These calculated values have been blurred a little, so none is exact.

In this work, the energy change on segregation from the bulk for the As-for-Ge substitution on the amorphous side of the Ti0.33(Si,Ge)0.67/Si0.5Ge0.5 junction (sample 2, site 5, local environment: 5 Ti, 1 Ge, 1 Si) at the approximate r2SCAN (VASP, relaxed) level is -1.27 eV.
Approximate HSE06+SOC predicts the energy change on segregation from the bulk for the In dopant occupying Si site 2 in layer 2 of an amorphous Ti0.50(Si,Ge)0.50 contact to Si0.5Ge0.5 (2 Ge and 2 Si nearest neighbors, sample 3) to be about -1.12 eV.
The approximate r2SCAN (Ansatz, on VASP's structure) data give the energy change on segregation from the bulk for substitutional C on the Ge site coordinated by 5 Ti and 1 Ge (site 1) in an amorphous Ti0.50(Si,Ge)0.50 contact layer on Si0.5Ge0.5 (sample 13) as about -0.84 eV.
The approximate r2SCAN (VASP, relaxed, spin orbit: False) data give the energy change on segregation from the bulk for antimony incorporated interstitially in an amorphous Ti0.50Si0.50 film contacting Si (site 1 of sample 25, with 1 titanium and 8 silicon neighbors) as -0.67 eV.
If you need the energy change on segregation from the bulk for a-Zr0.50Si0.50/Si (contact sample 3, dopant: P_Si, plane 1, site 1, NN: 4 Si), approximate HSE06+SOC gives -0.74 eV.
In the case of a-Ti0.33Si0.67/Si (contact sample 1, dopant: Al_Si, plane 2, site 3, NN: 4 Si), the energy change on segregation from the bulk from approximate r2SCAN (VASP, relaxed) is -1.2 eV.
If approximate r2SCAN (VASP, relaxed) is used for B in a void of the film (site 2, with 1 Ti and 3 Si as neighbours) at a contact of amorphous Ti0.50Si0.50 on Si, sample 1, the resulting energy change on segregation from the bulk is -0.4 eV.
Within the approximate r2SCAN (VASP, relaxed) approximation, the energy change on segregation from the bulk for As for Si in plane 5 (site 1, with 4 Si as neighbours) at a contact of amorphous Pt0.50Si0.50 on Si, sample 3 takes the value about -0.62 eV.
Note that the approximate HSE06+SOC energy change on segregation from the bulk for Ga in place of Ge in the film of an a-Ti0.50(Si,Ge)0.50-on-Si0.5Ge0.5 contact (site 11 of wide sample 4, coordination 4 Ti + 2 Ge + 1 Si) is about -0.83 eV.
The entry for In substituting for Si in atomic layer 1 of the interface between amorphous Co0.50Si0.50 and Si (site 2, coordinated by 3 Co and 4 Si, sample 1) records the approximate r2SCAN (VASP, unrelaxed) energy change on segregation from the bulk as 0.02 eV.
Checked the approximate HSE06+SOC energy change on segregation from the bulk for a-Pt0.50Si0.50/Si (contact sample 3, dopant: Sn_Si, plane 4, site 1, NN: 4 Si) and got 0.20 eV.
Approximate r2SCAN (VASP, relaxed, k points: 4) puts the energy change on segregation from the bulk for a-Ti0.33Si0.67/Si (contact sample 1, dopant: As_Si, plane 3, site 1, NN: 4 Si) at -0.59 eV.
Within the approximate HSE06+SOC approximation, the energy change on segregation from the bulk for the As impurity occupying Si site 1 in layer 4 of an amorphous Ti0.50(Si,Ge)0.50 contact to Si0.5Ge0.5 (2 Ge and 2 Si neighbors, wide sample 3) takes the value -0.8 eV.
For B substituting for Si in atomic layer 1 of the interface between amorphous Co0.50Si0.50 and Si (site 3, coordinated by 3 Co and 2 Si, sample 4), the energy change on segregation from the bulk expected from approximate HSE06 (VASP, unrelaxed) is about -0.48 eV.
This section concerns the selenium dopant replacing silicon at film site 3, next to 2 Ti and 3 Si atoms, in sample 18 of an amorphous Ti0.50Si0.50 contact to silicon, whose energy change on segregation from the bulk in approximate r2SCAN (Ansatz, unrelaxed) is about -1.89 eV.
The energy change on segregation from the bulk for indium incorporated interstitially in an amorphous Ti0.50Si0.50 film contacting Si (site 1 of sample 4, with 2 titanium and 9 silicon neighbors), according to approximate r2SCAN (VASP, relaxed, spin orbit: False), is about -0.66 eV.
Going by approximate r2SCAN (VASP, relaxed, k points: 3), the energy change on segregation from the bulk for Se substituting for Si in the film (site 1, 2 Ti and 2 Si neighbors) of the amorphous Ti0.50Si0.50/Si contact (wide sample 9) should be -1.87 eV.
